Surrogate-model predictions

{"formula": "monoclinic HfO2", "sg": "P21/c", "case": "selenium replacing oxygen paired with a native oxygen interstitial", "xc": "estimated HSE06", "remark": "shallow levels aren't counted", "transition level ε(6+/4+) measured from the VBM [eV]": 0.26}
{"formula": "zinc blende Si0.5Ge0.5", "case": "fluorine replacing silicon paired with tin replacing germanium, chemically ordered alloy", "xc": "surrogate HSE06", "remark": "shallow levels aren't counted", "transition level ε(+/0) measured from the VBM [eV]": 0.68}
{"formula": "h-BN", "sg": "P63/mmc", "case": "silver replacing boron paired with carbon replacing boron", "xc": "ML-estimated HSE06", "remark": "shallow levels aren't counted", "transition level ε(0/-) measured from the VBM [eV]": 2.08}
{"formula": "rhombohedral perovskite LaAlO3", "case": "bromine replacing oxygen paired with tin replacing aluminum", "xc": "ML-HSE06", "remark": "shallow levels aren't counted", "transition level ε(+/0) measured from the VBM [eV]": 5.11}
{"formula": "beta-Si3N4", "case": "zinc replacing silicon paired with oxygen at an interstitial site", "xc": "surrogate HSE06", "remark": "shallow levels aren't counted", "transition level ε(2-/4-) measured from the VBM [eV]": 3.34}
{"formula": "α-SnO", "sg": "P4/nmm", "case": "C on Sn's site next to interstitial Mn", "xc": "estimated HSE06", "remark": "shallow levels aren't counted", "transition level ε(3+/2+) measured from the VBM [eV]": 0.23}
{"formula": "zincite (ZnO)", "case": "nitrogen replacing oxygen paired with fluorine at an interstitial site", "xc": "ML-HSE06", "remark": "shallow levels aren't counted", "transition level ε(4+/2+) measured from the VBM [eV]": 0.42}
{"formula": "2H-MoS2", "sg": "P63/mmc", "case": "Na on Mo's site next to a vacancy of Mo", "xc": "estimated HSE06", "remark": "shallow levels aren't counted", "transition level ε(2-/3-) measured from the VBM [eV]": 1.17}
{"formula": "ordered Hf0.5Zr0.5O2", "sg": "Pc", "case": "lithium replacing zirconium paired with a hafnium-site vacancy, chemically ordered alloy", "xc": "ML-HSE06", "remark": "shallow levels aren't counted", "transition level ε(4-/5-) measured from the VBM [eV]": 2.28}
{"formula": "quartz (SiO2)", "sg": "P3221", "case": "boron replacing silicon paired with lutetium replacing silicon", "xc": "ML-predicted HSE06", "remark": "shallow levels aren't counted", "transition level ε(0/-) measured from the VBM [eV]": 2.24}
{"formula": "MgO", "sg": "Fm-3m", "case": "titanium replacing magnesium paired with lithium at an interstitial site", "xc": "ML-predicted HSE06", "remark": "shallow levels aren't counted", "transition level ε(3+/2+) measured from the VBM [eV]": 2.64}
{"formula": "4H-SiC", "sg": "P63mc", "case": "B on Si's site next to Be on C's site", "xc": "estimated HSE06", "remark": "shallow levels aren't counted", "transition level ε(2-/3-) measured from the VBM [eV]": 2.81}